Machine-learning estimates for real and hypothetical materials

Compound & Theory & Remark & Dielectric constant κ (static) \\
\hline
29.8Al$_{2}$O$_{3}$·22.9Bi$_{2}$O$_{3}$·47.3GeO$_{2}$ glass & ML-r²SCAN & a learned potential made the glass & 12.6 \\
43.2Bi$_{2}$O$_{3}$·36.9La$_{2}$O$_{3}$·19.8HfO$_{2}$ glass & ML-r²SCAN & a learned potential made the glass & 23.1 \\
Al$_{0.55}$Sc$_{0.27}$Hf$_{0.18}$O$_{1.117}$N$_{0.315}$ glass & ML-r²SCAN & a learned potential made the glass & 14.5 \\
amorphous In87Fe13 oxide & ML-r²SCAN & a learned potential made the glass & 16.2 \\
47.3SiO$_{2}$·45.2SrO·7.5Y$_{2}$O$_{3}$ glass & ML-r²SCAN & a learned potential made the glass & 10.2 \\
amorphous Si67Nb23Sr10 oxide & ML-r²SCAN & a learned potential made the glass & 7.04 \\
Pb$_{14}$As$_{3}$P$_{16}$Se$_{67}$ glass & ML-r²SCAN & a learned potential made the glass & 16.7 \\
amorphous Si39Y36Al25 oxynitride with 39% N & ML-r²SCAN & a learned potential made the glass & 12.4 \\
amorphous SiSrO$_x$N$_y$ (Si:Sr = 64:36, O:N = 69:31) & ML-r²SCAN & a learned potential made the glass & 9.3 \\
amorphous Hf81Fe19 oxide & ML-r²SCAN & a learned potential made the glass & 18.9 \\
Ge$_{29}$As$_{46}$Se$_{25}$ glass & ML-r²SCAN & a learned potential made the glass & 16.0 \\
29.9Ta$_{2}$O$_{5}$·49.4SrO·20.8SiO$_{2}$ glass & ML-r²SCAN & a learned potential made the glass & 13.1 \\
amorphous Zr85B15 oxynitride with 22% N & ML-r²SCAN & a learned potential made the glass & 24.0 \\
31.9Ta$_{2}$O$_{5}$·61.1ZrO$_{2}$·6.9Nb$_{2}$O$_{5}$ glass & ML-r²SCAN & a learned potential made the glass & 21.1 \\
(TeO$_{2}$)$_{0.8}$(HfO$_{2}$)$_{0.2}$ glass & ML-r²SCAN & a learned potential made the glass & 19.2 \\
92.3La$_{2}$O$_{3}$·7.7TiO$_{2}$ glass & ML-r²SCAN & a learned potential made the glass & 26.5 \\
Ta$_{44}$C$_{31}$H$_{25}$ glass (2.476 g/cm3) & ML-r²SCAN & a learned potential made the glass & 15.6 \\
amorphous LaGeON (41 at.% La, 5.1 at.% Ge, 18.3 at.% O and 35.6 at.% N) & ML-r²SCAN & a learned potential made the glass & 28.7 \\
amorphous Nb52Ta48 oxide & ML-r²SCAN & a learned potential made the glass & 21.6 \\
amorphous As34Si6Se30S30 & ML-r²SCAN & a learned potential made the glass & 8.8 \\
78TiO$_{2}$·15.9Nb$_{2}$O$_{5}$·6.1Bi$_{2}$O$_{3}$ glass & ML-r²SCAN & a learned potential made the glass & 30.6 \\
Zr$_{48}$N$_{37}$H$_{15}$ glass (2.816 g/cm3) & ML-r²SCAN & a learned potential made the glass & 17.9 \\
85.2La$_{2}$O$_{3}$·14.8MgO glass & ML-r²SCAN & a learned potential made the glass & 26.3 \\
amorphous Si56Ba26Ge18 oxide & ML-r²SCAN & a learned potential made the glass & 7.6 \\
76.1SiO$_{2}$·15.2ZrO$_{2}$·7.1Y$_{2}$O$_{3}$·1.6B$_{2}$O$_{3}$ glass & ML-r²SCAN & a learned potential made the glass & 6.73 \\
amorphous Si44Zr29B27 oxide & ML-r²SCAN & a learned potential made the glass & 7.12 \\
amorphous In37Mg34Ga22Sn7 oxide & ML-r²SCAN & a learned potential made the glass & 13.3 \\
amorphous W84Ta16 oxide & ML-r²SCAN & a learned potential made the glass & 13.1 \\
Co$_{30}$B$_{38}$O$_{32}$ glass (2.895 g/cm3) & ML-r²SCAN & a learned potential made the glass & 12.7 \\
30.3B$_{2}$O$_{3}$·48.5CaO·21.2Al$_{2}$O$_{3}$ glass & ML-r²SCAN & a learned potential made the glass & 8.0 \\
amorphous Al52Hf32Zr16 oxide & ML-r²SCAN & a learned potential made the glass & 14.5 \\
amorphous Nb80Lu20 oxynitride with 14% N & ML-r²SCAN & a learned potential made the glass & 23.7 \\